Estimates, from a fitted model

# ML-estimated Debye temperature [kelvins]; ML-estimated bulk modulus B [GPa]
Nd0.9TlDy0.1PO0.85 (space group #129) | 220, 65
GdNi0.72Pb0.08Bi1.83 | 180, 72
CaPt2Sn2 | 180, 104
SnAgRbO3 | 240, 61
KBeSb | 280, 31.2
TbWC1.6Pd0.4 | 360, 187
AlPb | 170, 45.0
CeSi2Mo2N | 420, 172
RhAl3Ca | 420, 95
LuKS2O8 | 330, 44.2
Nb2Zr | 200, 139
Te4P5 | 180, 21.0
In2HoAs2 | 240, 63
Mn2Te | 210, 44.1
Ti5Ni3 (space group #193) | 370, 150
B12Li | 1300, 185
Cu6Sr4Sb6O7 | 240, 69
PrMn4Eu2P5 | 310, 64
W5SiIn2 | 290, 220
OTi4Zn2 | 430, 150
Bi8Te8.55S0.45 (space group #166) | 150, 38.2
PdInDy | 220, 93
Sn0.6Te0.7Pb0.4Se0.3 | 190, 43.5
SiAgS2 | 240, 43.2